A machine-learned model estimated all of the following values to approximate the stated functional; they are not calculations or measurements. Some random noise has been added.

With exchange and correlation described by ML-predicted r2SCAN, the interface segregation energy for an interstitial Cu atom in the interfacial region of HfAl3/Ge(110) (remark: an idealized interface) is -1.64 eV.
The interfacial segregation energy (energy at the preferred interface site, taking the semiconductor interior as zero) for one Au atom in an interstitial position in the interfacial region of Nb5Si3/Ge(111) (remark: an idealized interface), according to ML-predicted r2SCAN, is -1.95 eV.
What does ML-predicted r2SCAN give for the bulk-to-interface segregation energy of Be substituting for Si at the interface that Si(110) forms with IrSn2 (remark: an idealized interface)? about -1.7 eV.
Here the bulk-to-interface transfer energy (dopant energy at the best interface site minus that in the semiconductor) for the Zr2Ag (relaxed from COD 1509570)/Si(001) heterointerface hosting a substitutional B atom (remark: an idealized interface) is given by ML-predicted r2SCAN as -0.7 eV.
This section concerns interstitial Sc at the boundary between Si(001) and a film of WNi4 (remark: an idealized interface), whose segregation energy (final minus initial energy as the dopant leaves the semiconductor interior for the best interface site) in ML-predicted r2SCAN is -3.2 eV.
For the S-on-Ge substitution at the plane of contact between Hf2Ga3 and Ge(111) (remark: an idealized interface), the segregation energy at the ML-predicted r2SCAN level of theory is -3.2 eV.
The ML-predicted r2SCAN value of the interface segregation energy (referenced to the dopant inside the semiconductor, negative if the best interface site attracts it) for an interface between NiSi and Ge(110) containing an interstitial Cl atom (remark: an idealized interface) is -2.5 eV.
The entry for an extra Cr atom between lattice sites at an interface site in the ScSi (CrB type)/SiGe(110) stack (remark: an idealized interface) records the ML-predicted r2SCAN dopant segregation energy (positive if the dopant prefers the semiconductor interior to every interface site) as -1.9 eV.
In the ML-predicted r2SCAN description of alpha-FeSi2 on Si(001) with the B interstitial at the interface (remark: an idealized interface), the segregation energy per atom (most stable interface position minus a position inside the semiconductor) is -2.93 eV.
Modelling an extra Ta atom between lattice sites at the interface that Si(001) forms with amorphous Mg0.8Al0.2O1.1 (remark: an idealized interface; a learned potential made the glass) with ML-predicted r2SCAN, one finds that the segregation energy (energy change on moving the dopant from inside the semiconductor to its most stable interface site) is 0.30 eV.
